Machine-learning estimates, not calculations

3C-SiC, Mo on the C sublattice in the first coordination shell of one B atom in place of a host Si atom / surrogate HSE06 / complex binding energy with E_F at the valence band's top: 2.28 eV
bulk 2H-MoS2, nearest-neighbour pair of substitutional Se on the S site and Ga occupying one Mo site / estimated HSE06 / fixed-charge binding energy for Ga_Mo(-2) + Se_S(0) → Ga_Mo–Se_S(-2): 0.04 eV
diamond cubic Si (Fd-3m), O_i interstitial beside an O_Si substitution / surrogate HSE06 (remark: shallow levels aren't counted) / position of the +2/+1 level above the VBM: 0.16 eV
monoclinic HfO2, Pd on interstitial sites in charge state +4 / ML-r2SCAN / migration barrier: 3.36 eV
tetragonal ZrO2, Fe in interstitial configuration carrying total charge 0 / surrogate r2SCAN / migration barrier: 1.09 eV
alpha-Al2O3 (R-3c), first-neighbour pair formed by a single O interstitial and Nb at a site normally held by Al / ML-HSE06 / binding energy (positive if they attract) (Nb_Al(+1) + O_i(-2) → Nb_Al–O_i(-1)): 2.16 eV
wurtzite AlN (P63mc), complex of Se replacing a N atom and a Mn_i interstitial / estimated HSE06 / pair binding energy for a Fermi level at mid-gap: -0.26 eV
diamond-cubic Ge (Fd-3m), first-neighbour pair formed by one N atom in place of a host Ge atom and O on the Ge sublattice / ML-predicted HSE06 / pair binding energy at total charge +1: 2.5 eV